Estimated by a model fitted to DFT

| crystal | symmetry | case | method | result |
|---|---|---|---|---|
| beta-Ga2O3 | C2/m | nearest-neighbor pair of a F_i interstitial and hafnium in place of one gallium atom | estimated HSE06 | association energy for Hf_Ga(+1) + F_i(-1) → Hf_Ga–F_i(0) 1.01 eV |
| monoclinic HfO2 | - | complex of Ti substituting for Hf and Na at an interstitial site at nearest-neighbour separation | estimated HSE06 | stabilization energy of the pair in Ti_Hf(-1) + Na_i(+1) → Ti_Hf–Na_i(0) 0.75 eV |
| α-BeO | - | complex of Cd at the Be position and an interstitial vanadium atom | ML-predicted HSE06 hybrid DFT | association energy (> 0 is attractive) for Cd$_\text{Be}$ (q = -2) + vanadium$_\text{i}$ (q = -1) -> (Cd$_\text{Be}$–vanadium$_\text{i}$) (q = -3) 0.95 eV |
| zinc-blende CdTe | - | Be_Cd-Y_Cd complex | estimated HSE06 | binding energy of the +1 complex 0.11 eV |
| rutile SnO2 | - | Sc atom occupying a Sn site beside Hf on the Sn site | ML-predicted HSE06 | complex binding energy, Hf_Sn(0) + Sc_Sn(0) → Hf_Sn–Sc_Sn(0) 0.31 eV |
| w-AlN | - | first-neighbour pair formed by B occupying one Al site and one Co atom in an interstitial position | ML-HSE06 | binding energy for all-neutral constituents 0.98 eV |
| α-SnO | P4/nmm | Br on the O sublattice as a nearest neighbour of Y on the Sn sublattice | ML-predicted HSE06 | energy released by the reaction Br_O(+1) + Y_Sn(+1) → Br_O–Y_Sn(+2) -0.25 eV |
| zinc-blende InP | - | Hf atom occupying an In site paired with S substituting for P | ML-predicted HSE06 | binding energy (positive if they attract) (Hf_In(+1) + S_P(+1) + e⁻ → Hf_In–S_P(+1)) -0.4 eV |